Output of a DFT surrogate for real and hypothetical materials (not first-principles results).

With ML-r2SCAN and r2SCAN+rVV10, we obtain for Ba2OS (Pmn21) a vibrational part of the static dielectric constant of 14.
Calculations on Al on B's site in B3C3N2 (P-6m2) with ML-r2SCAN with HSE06 band edges (remark: further charges may be stable) yield a trap depth E_c − E_t (+/0) of 2.3 eV.
Calculations on Sr3Er2O5Cl2 (I4/mmm, tetragonal) with ML-HSE06 yield a below-bandgap Fresnel reflectance of 0.08.
With ML-r2SCAN+U, we obtain for Ag3CoCl6 (P2_1/c, monoclinic) an estimated smallest direct band-gap energy E_g,dir of 0.6 eV.
Calculations on HfSc10Te4AsSe7 (I4/mmm) with ML-r2SCAN+rVV10 yield an absorptive part of the interband relative permittivity at 1.25 eV of 7.
With ML-r2SCAN, we obtain for SrCa3Sn4PdAu6 (P4/mmm, tetragonal) a tensile modulus of 53 GPa.
Calculations on Zn2CuNi4Pd8Rh (C2/m) with ML-r2SCAN yield a current spin polarization of 55 %.
With ML-r2SCAN+rVV10, we obtain for Pm-3m SrTl(110) grown on Fd-3m bismuth stannate (110) an interfacial dipole shift of -1.2 eV.
With ML-r2SCAN+rVV10, we obtain for PrTa3O9 (Cmcm, orthorhombic) a cell volume per atom of 13 Å³/atom.
With ML-r2SCAN, we obtain for Ta5Sb2As3Se5 (Immm, orthorhombic) a cohesive energy with SOC of 4.9 eV per atom.
With ML-r2SCAN, we obtain for ScAuIn2 (P4/mmm, tetragonal) a product of resistivity and electron mean free path along the least favourable axis of 13 ×10⁻¹⁶ Ω m².
Calculations on Li3PtSc3O8 (R-3m) with ML-r2SCAN shifted to the HSE06 gap yield an estimated optical absorption onset relative to E_g of 0.66 eV.
With ML-r2SCAN, we obtain for InTa6Te3S5 (Amm2, orthorhombic) a cohesive energy with SOC of 5.4 eV per atom.
With ML-r2SCAN, we obtain for MoAlGa (P1, triclinic) an absorptive part of the interband relative permittivity at 1.25 eV of 23.
Calculations on copper(111)/silica(0001) (quartz structure) with ML-r2SCAN+rVV10 yield an interfacial distance of 3.1 Å.
Calculations on Ti2V4Ga3C3 (C2/c, monoclinic) with ML-r2SCAN yield an absorptive part of the interband relative permittivity at 0.5 eV of 55.